Formula, Space group, System, Functional, Remark, Result
"amorphous SiO2/HfO2 with a mixed-oxide dipole layer (50% Pb, 50% Ge)", -, -, ML-r2SCAN meta-GGA, a learned potential made the glass; this method failed a lab check; the HfO2 is largely crystalline, change in threshold voltage -0.608 V
Ca1 S4 Tb2, "I-42d, No. 122", "neutral S vacancy (VS), S-rich", ML-r2SCAN meta-GGA, -, formation energy 4.62 eV